Estimated by a model fitted to DFT

[ML-hybrid DFT (HSE06)] ordered Hf₀.₅Zr₀.₅O₂ [No. 7], Zrᵢ–In_Zr pair, an ordered alloy: association energy for n-type limit, EF = Ec (energy cost of separating the pair) = 0.34 eV
[ML-estimated DFT (r2SCAN)] 4H-silicon carbide [No. 186], Si-vacancy-assisted migration of Si-site Zr, doubly positive: migration barrier = 5.45 eV
[ML-estimated hybrid DFT (HSE06)] aluminum nitride, Oᵢ–Mn_Al pair (remark: shallow levels aren't counted): E_CBM - E(+/0) = 4.48 eV
[surrogate hybrid DFT (HSE06)] gallium arsenide, P_Ga–Ca_Ga pair: association energy for Ca_Ga′ + P_Ga•• -> (Ca_Ga–P_Ga)• (energy cost of separating the pair) = 0.8 eV
[ML-predicted hybrid DFT (HSE06)] HfO2 [P21/c], C migration by the vacancy mechanism, monoclinic, on O's site, paired with a vacancy of O, charge -2: migration barrier = 3.32 eV
[ML-estimated hybrid DFT (HSE06)] monoclinic zirconia [No. 14], V_Zr–Be_Zr pair: association energy for Be_Zr′′ + V_Zr′′′′ -> (Be_Zr–V_Zr)′′′′′′ (energy cost of separating the pair) = -0.7 eV
[ML-predicted hybrid DFT (HSE06)] α-quartz silica [No. 154], Fᵢ–S_O pair: association energy for S_O× + Fᵢ′ -> (S_O–Fᵢ)′ (energy cost of separating the pair) = 0.57 eV
[estimated hybrid DFT (HSE06)] silicon, Oᵢ–Ag_Si pair: association energy for Ag_Si× + Oᵢ× -> (Ag_Si–Oᵢ)× (energy cost of separating the pair) = 0.5 eV